Estimates for ideal, clean interfaces

estimated r²SCAN+rVV10 run on MgPd (110) (Pm-3m) with a Ti2O (10-10) (P-3m1) overlayer finished: work of separation = 3.1 J/m2
estimated r²SCAN+rVV10 run on MgO (100) (Fm-3m) with a Cu (111) (Fm-3m) overlayer (remark: this method failed a lab check: work of separation) finished: work of separation = 0.8 J/m2
estimated r²SCAN+rVV10 run on Ba2ZrS4 (001) (I4/mmm) with a Ca2SiO4 (100) (Pnma) overlayer finished: work of separation = 0.9 J/m2
estimated r²SCAN+rVV10 run on Rb2PtCl6 (110) (Fm-3m) with an Ac (111) (Fm-3m) overlayer (remark: this method failed a lab check: work of separation) finished: work of separation = 2.3 J/m2
estimated r²SCAN+rVV10 run on P63/mmc Ti2AlC(0001) on P4/nmm LaSF(101) (remark: this method failed a lab check: work of separation) finished: work of separation = 2.2 J/m2
estimated r²SCAN+rVV10 run on BiTaO4 (010) (Pnna) with a Mo (110) (Im-3m) overlayer (remark: this method failed a lab check: work of separation) finished: work of separation = 1 J/m2
estimated r²SCAN+rVV10 run on V3B4 (001) (Immm) with a Pt2Si (100) (I4/mmm) overlayer finished: work of separation = 4 J/m2
estimated r²SCAN+rVV10 run on B (11-20) (R-3m) with a Li (110) (Im-3m) overlayer (remark: this method failed a lab check: work of separation) finished: work of separation = 3.3 J/m2
estimated r²SCAN+rVV10 run on As2O5 (100) (P212121) with a TlBiS2 (10-14) (R-3m) overlayer finished: work of separation = 1.2 J/m2
estimated r²SCAN+rVV10 run on Cu2CdSnTe4 (001) (I-42m) with a KNbO3 (100) (Amm2) overlayer finished: work of separation = 0.3 J/m2
estimated r²SCAN+rVV10 run on Ir(111) on ZnTiO3(10−14) (ilmenite structure) (remark: this method failed a lab check: a work of adhesion's change between two substrates) finished: work of separation = 1.4 J/m2
estimated r²SCAN+rVV10 run on Pnma SnS(100) on R-3m KTbS2(10-14) finished: work of separation = 0.5 J/m2